According to ML-r2SCAN+rVV10, Fm-3m NaF(100) on P6/mmm CoSn(0001) (remark: this method failed a lab check) has an interfacial work of separation of 0.40 J m-2.
At the ML-HSE06+SOC level, the GaSb/In$_{0.75}$Al$_{0.25}$As$_{0.5}$Sb$_{0.5}$ interface grown on In$_{0.625}$Ga$_{0.375}$As$_{0.5}$Sb$_{0.5}$(001) (remark: this method failed a lab check) shows a band offset VBM(GaSb) − VBM(In$_{0.75}$Al$_{0.25}$As$_{0.5}$Sb$_{0.5}$) of 0.32 eV.